Surrogate-model predictions

{"compound": "monoclinic HfO2", "system": "Mo substituting for Hf in the first coordination shell of the Ca-on-Hf substitution", "method": "estimated HSE06", "energy gain upon Ca_Hf(-2) + Mo_Hf(+2) → Ca_Hf–Mo_Hf(0) [eV]": 1.17}